1. Dy3SrO2(BH4)2Br4F (space group Pm): ML-r2SCAN+rVV10, without spin-orbit coupling, over all directions me* 1.65 m_0
2. N2TeO7 (space group P-1): ML-r2SCAN+rVV10 (remark: without LO-TO splitting) ω_max(Γ) 1581 cm^-1
3. Cs2PtS2 (space group Ibam): ML-r2SCAN+rVV10 and HSE06 low-frequency dielectric constant 8.2
4. Ta3B4 on GaAs(001): ML-r²SCAN interfacial energy 1.78 J/m²
5. Pd2Si/SiGe (110) interface: ML-r²SCAN interfacial energy 0.96 J/m²
6. MgCd2N2 (space group P-3m1), interchange of one Mg atom and one Cd atom, charge: 0: ML-r²SCAN antisite pair formation energy (nearby sites) 0.54 eV
7. FeBiTeO6 (space group P2_12_12), neutral bismuth vacancy defect (VBi), in the bismuth-rich limit: ML-r2SCAN+rVV10 defect formation energy 7.22 eV
8. Tl3CdICl4 (space group C2/m): ML-r2SCAN+rVV10 shear modulus 8.0 GPa
9. MgPd/GaN (000-1) interface: ML-r²SCAN interfacial energy 1.52 J/m²
10. Al0.0625Ga0.9375As0.6875P0.3125/AlAs0.75P0.25 on In0.9375Ga0.0625P(110): ML-HSE06 + SOC (remark: this method failed a lab check) valence band offset Ev(first layer) − Ev(second layer) 0.50 eV
11. glassy Al0.61Nb0.28Si0.11O1.84: ML-r2SCAN+rVV10 (remark: a learned potential made the glass) dens. 3.63 g/cm^3
12. glassy Ge0.21Si0.19Sb0.1Se0.5: ML-r2SCAN with HSE06's shift (remark: a learned potential made the glass; this method failed a lab check) estimated Tauc bandgap Eg 1.17 eV
13. LiTiNiAl (space group F-43m): ML-r²SCAN low-frequency dielectric constant 33.0
14. Na3La2Cu3TeS8 (space group Pnnm): ML-r2SCAN+rVV10 me* 0.72 m_0
15. monolayer Bi2Se3 supported on Nb (110): ML-r2SCAN+rVV10 Wad (unrelaxed) 5.31 J/m²
16. Ca5Y4In3Ir3 (space group P2/m): ML-r²SCAN estimated Eg 0.00 eV
17. Cs11Tl6Cl29 (space group C2/m): ML-r2SCAN+rVV10 effective mass (holes) 4.8 m_0
18. Ti3Sb on Si(110): ML-r2SCAN with HSE06 band edges (remark: this method failed a lab check) n-type Schottky barrier 0.30 eV
19. Pd13Cu19 (space group Fm-3m): ML-r²SCAN bulk modulus B0 172 GPa
20. BaCaGe2O6 (space group C2/c): ML-r²SCAN formation energy per atom -2.52 eV/atom
21. amorphous Sr88Al12 oxynitride with 50% N: ML-r2SCAN+rVV10 (remark: a learned potential made the glass) formation energy -1.83 eV/atom
22. ZnGa2Te4 (100) deposited on HfSiO4 (101): ML-r2SCAN+rVV10 (remark: this method failed a lab check) separation work 0.36 J/m²
23. NiMnO2F2(010) surface (space group P2/c): ML-r2SCAN+U ionization potential (IP) 7.30 eV
24. PtZn on GaN(10-10): ML-r²SCAN interfacial energy 1.65 J/m²